Estimates for ideal, clean interfaces

## cubic YPt₃(110) on a cubic Pd₃Sn(100) substrate
ML-predicted r²SCAN+rVV10 results
work of separation: 3.67 J/m²

## cubic Mg₂Ge(111) on a hexagonal Si₃N₄(0001) substrate
ML-predicted r²SCAN+rVV10 results
work of separation: 2.24 J/m²

## tetragonal V₈N(100) on a cubic NaF(100) substrate
ML-predicted r²SCAN+rVV10 results
remark: this method failed a lab check: work of separation
work of separation: 0.55 J/m²

## tetragonal TiAlN₂(001) [rock salt (100)] on a tetragonal CoGa₃(001) substrate
ML-predicted r²SCAN+rVV10 results
work of separation: 2.49 J/m²